Estimates, from a fitted model

Columns: ML-estimated band gap [eV]; ML-estimated volume per atom [Å³]; ML-estimated static dielectric constant ε(0); ML-estimated total thermal conductivity [W/mK]
K0.4Rb0.6MgVO4: 3.54, 15.21, 7.7, 2.09
Ge2.2Si0.8Ru2: 0.46, 14.67, 44.4, 5.3
AgScCdSe3: 1.50, 23.6, 17.1, 0.81
RbInO2: 3.63, 15.44, 11.1, 4.19
SrTe2: 1.24, 34.6, 11.6, 1.42
PbLi0.015Te0.485Se0.35S0.15 (No. 225): 0.36, 30.4, 313, 1.02
Be3Al2Ge6O18 (No. 192): 6.66, 12.10, 6.2, 7.5
V2SO6 (No. 18): 1.60, 12.17, 8.7, 2.78